Approximate values from a learned model

ML-DFT (r2SCAN) run on Si0.68Mg0.19B0.08Ca0.05O1.188N0.355 glass (remark: a learned potential made the glass) finished: static dielectric constant = 6.48
ML-DFT (r2SCAN) run on Si23P56H21 glass (mass density 2.333 g cm⁻³) (remark: a learned potential made the glass) finished: static dielectric constant = 13.3
ML-DFT (r2SCAN) run on 34.8Nb2O5-55.1SiO2-10.1In2O3 glass (mol%) (remark: a learned potential made the glass) finished: static dielectric constant = 11.3
ML-DFT (r2SCAN) run on 36.7Ta2O5-35.8La2O3-11Li2O-16.5ZrO2 glass (mol%) (remark: a learned potential made the glass) finished: static dielectric constant = 21.1
ML-DFT (r2SCAN) run on Al0.74Hf0.26O0.668N0.642 glass (remark: a learned potential made the glass) finished: static dielectric constant = 13.2
ML-DFT (r2SCAN) run on 59.4ZrO2-14.3Bi2O3-26.3SiO2 glass (mol%) (remark: a learned potential made the glass) finished: static dielectric constant = 18.6
ML-DFT (r2SCAN) run on amorphous Si62Mg28Sn10 oxide (remark: a learned potential made the glass) finished: static dielectric constant = 6.41
ML-DFT (r2SCAN) run on amorphous P oxynitride with 43% N (remark: a learned potential made the glass) finished: static dielectric constant = 6.13
ML-DFT (r2SCAN) run on amorphous Hf76Co14Zr10 oxide (remark: a learned potential made the glass) finished: static dielectric constant = 19.5
ML-DFT (r2SCAN) run on Si0.55Ca0.45O0.727N0.549 glass (remark: a learned potential made the glass) finished: static dielectric constant = 10.8
ML-DFT (r2SCAN) run on 59.1SiO2-20.1B2O3-15.1ZnO-5.7P2O5 glass (mol%) (remark: a learned potential made the glass) finished: static dielectric constant = 4.41
ML-DFT (r2SCAN) run on La0.54Y0.36Sr0.1O0.755N0.463 glass (remark: a learned potential made the glass) finished: static dielectric constant = 24.5
ML-DFT (r2SCAN) run on Si₁₈.₇Hf₁₅.₃Zr₄.₂O₃₂.₈N₂₉.₁ glass (remark: a learned potential made the glass) finished: static dielectric constant = 14.5
ML-DFT (r2SCAN) run on amorphous Mg76Al24 oxynitride with 13% N (remark: a learned potential made the glass) finished: static dielectric constant = 9.9
ML-DFT (r2SCAN) run on 65La2O3·29.1SiO2·6Y2O3 glass (remark: a learned potential made the glass) finished: static dielectric constant = 22.2
ML-DFT (r2SCAN) run on amorphous Ti55S45 oxide (remark: a learned potential made the glass) finished: static dielectric constant = 14.6